Crystal  Space group  System  Method  Remark  Result
Ir3O7  Immm  -  ML-r²SCAN  -  modulus of rigidity 98 GPa
amorphous tungsten-copper alloy (73 at.% W and 27 at.% Cu)  -  -  ML-r²SCAN  a learned potential made the glass  mass density (ρ) 16.42 g/cc
Ta(110) on BeAl2O4(101) (olivine structure)  -  -  ML-r2SCAN+rVV10 with HSE06 band edges  -  Schottky barrier height for electrons 3.99 eV
Sn3CuAl3Si2  P-62m  -  ML-r²SCAN  -  predicted band gap 0.00 eV
amorphous Al75Mg25 oxynitride with 18% N  -  -  ML-r²SCAN  a learned potential made the glass  predicted E_gap (incl. tail states) 3.00 eV
amorphous Si71Y24Ta5 oxide  -  -  ML-r²SCAN  a learned potential made the glass  formation energy per atom -3.11 eV/atom
NaTl2Ba(InO3)3  R3  -  ML-HSE06  -  predicted band gap 1.87 eV
Rb4Ge9S9  P-1  -  ML-r²SCAN  -  conduction-band effective mass 0.88 m_e
amorphous bismuth-arsenic-sulfur (33 at.% Bi, 44 at.% As and 23 at.% S)  -  -  ML-r²SCAN  a learned potential made the glass  static dielectric constant 25.5
Tl3GeF7  P4/mbm  at 300 K  ML-r²SCAN  -  lattice contribution to thermal conductivity in the isotopically pure limit 0.50 W m-1 K-1
Ru host with K solute at T = 400 K  -  -  ML-r²SCAN  -  ΔG_seg (bulk → GB) -1.78 eV
amorphous Sn33In27Al22Ga18 oxide  -  -  ML-r2SCAN with HSE06's shift  a learned potential made the glass; this method failed a lab check  predicted E_Tauc 2.70 eV
RuLaAl  I4mm  -  ML-r²SCAN  -  plasma energy ħω_p 1.91 eV
BaMnSc2S5  R-3c  -  ML-r2SCAN+rVV10  -  predicted band gap 1.43 eV
AgSc5  Cmmm  -  ML-r²SCAN  -  formation energy from the elements -0.02 eV/atom
RbTlS5  Cm  temperature: 300  ML-r²SCAN  -  κL (avg., isotopically pure, 300 K, r2SCAN-BTE) 0.35 W m-1 K-1